Approximate values from a learned model for known or invented materials (not first-principles results)

When the (01-11) surface of AlFe7Co27 (P3m1) is calculated with ML-RPBE, the Ead of S using RPBE is -2.0 eV. We ran ML-RPBE on the (110) surface of Ca2Ir9Al (Cmmm) and found that its Ead of H using RPBE is -0.6 eV. We ran ML-BEEF-vdW, on RPBE's structures on the orthorhombic InZnCa (301) surface (No. 62) and found that its O adsorption energy (BEEF-vdW) is -1.6 eV. We ran ML-r2SCAN on the monoclinic AlMg₃N₃ (100) surface (No. 14) and found that its H adsorption energy (r2SCAN) is -0.5 eV. When the hexagonal TlPd₃ (101̄0) surface (No. 194) is calculated with ML-RPBE, the *OH adsorption energy ΔE from RPBE is 1.0 eV. When the tetragonal Tl₃Zr (105) surface (No. 139) is calculated with ML-r2SCAN, the ΔE_ads(CO) at the r²SCAN level is -1.8 eV. When the rhombohedral Zr₂SrCN₂ (0001) surface (No. 166) is calculated with ML-RPBE, the *CO adsorption energy ΔE from RPBE is -1.3 eV. When the orthorhombic TaBiO₄ (010) surface is calculated with an ML model of the study of adsorption in HSE06 (starting from r²SCAN's structures), the energy of hydrogen adsorption with the Heyd–Scuseria–Ernzerhof (HSE06) functional is 0.6 eV. When the monoclinic RhSc₃Ge₃ (201̄) surface (No. 12) is calculated with ML-r2SCAN, the H adsorption energy (r2SCAN) is -0.4 eV. We ran ML-RPBE on the (131) surface of Ru2PtGa3 (Cmmm) and found that its Ead of H using RPBE is -0.3 eV. We ran ML-RPBE on the monoclinic Mn₄U₂Dy₃ (310) surface (No. 12) and found that its Ead of N using RPBE is -2.3 eV. When the (1-10) surface of LiPa9O20 (P-1) is calculated with an ML model of the study of adsorption in HSE06 (starting from r²SCAN's structures), the E_ads of NH₃ (HSE06) is -1.0 eV. When the rhombohedral V₃Mn₃Se₈ (011̄8) surface (No. 160) is calculated with an ML model of the study of adsorption in HSE06+D4 (starting from r²SCAN's structures), the energy change on hydrogen adsorption using the HSE06 hybrid functional with Grimme's D4 dispersion is 0.1 eV. We ran ML-RPBE on the (010) surface of CaYGe4Pd2 (Cmcm) and found that its Ead of H using RPBE is 0.1 eV. When the tetragonal Ni₁₀Co₇TaSc₁₄ (107) surface (No. 139) is calculated with an ML model of the study of adsorption in HSE06 (starting from r²SCAN's structures), the E_ads of CO (HSE06) is -2.8 eV. We ran an ML model of the study of adsorption in HSE06 (starting from r²SCAN's structures) on the tetragonal GaInBaTe₄ (100) surface (No. 125) and found that its energy of hydrogen adsorption with the Heyd–Scuseria–Ernzerhof (HSE06) functional is 1.2 eV. When the orthorhombic Pt₂MgGe (100) surface (No. 62) is calculated with an ML model of the study of adsorption in HSE06+D4 (starting from r²SCAN's structures), the CO adsorption energy (HSE06+D4) is -1.2 eV. When the hexagonal GaZn₃ (112̄2) surface (No. 194) is calculated with ML-r2SCAN, the O adsorption energy (r2SCAN) is 0.1 eV. We ran ML-r2SCAN on the (110) surface of Cs2Pt3USe6 (Fmmm) and found that its ΔE_ads(CO) at the r²SCAN level is -1.0 eV. When the tetragonal CSe₂ (110) surface (No. 122) is calculated with ML-RPBE, the *CO adsorption energy ΔE from RPBE is -0.5 eV. When the tetragonal Sn₂Ag₄Ca (110) surface (No. 139) is calculated with ML-RPBE, the Ead of S using RPBE is -1.0 eV. When the rhombohedral TiZrCN (022̄1) surface (No. 160) is calculated with ML-r2SCAN, the H adsorption energy (r2SCAN) is -0.2 eV. When the monoclinic Ca₂HgGeI₂ (001) surface (No. 12) is calculated with an ML model of the study of adsorption in HSE06+D4 (starting from r²SCAN+rVV10's structures), the energy change on carbon adsorption using the HSE06 hybrid functional with Grimme's D4 dispersion is 4.4 eV. When the cubic CdNi₆Y₁₂ (110) surface (No. 204) is calculated with ML-RPBE, the Ead of H using RPBE is -0.9 eV.